Machine-learning estimates, not calculations

Q: What does ML-predicted r2SCAN+rVV10 give for P4mm PbTiO3(100) on R-3m TlErS2(0001)?
A: The work of separation is 0.28 J/m².

Task: estimate the ML-predicted r2SCAN+rVV10 result for cubic YIr2(100)/cubic MgAu(100).
Answer: work of separation 2.87 J/m²

Task: estimate the ML-predicted r2SCAN+rVV10 result for rhombohedral Zr3O(0001)/hexagonal Ta2AlC(0001).
Answer: work of separation 4.78 J/m²

Task: estimate the ML-predicted r2SCAN+rVV10 result for stannite-type Cu2CdSnTe4(001)/cubic BaO(100).
Answer: work of separation 0.4 J/m²

Q: What does ML-predicted r2SCAN+rVV10 give for A15 W(110)/pyrochlore Bi2Ru2O7(110)?
A: The work of separation is 4.37 J/m².

Task: estimate the ML-predicted r2SCAN+rVV10 result for cubic CdF2(111)/cubic NaF(100).
Answer: work of separation 0.46 J/m²

Q: What does ML-predicted r2SCAN+rVV10 give for cubic TiRu(111)/cubic LaCd(111)?
A: The work of separation is 3.28 J/m².

Q: What does ML-predicted r2SCAN+rVV10 give for I4/mcm Ir3Si(110) on Pnnm Pd2B(101)?
A: The work of separation is 4.47 J/m².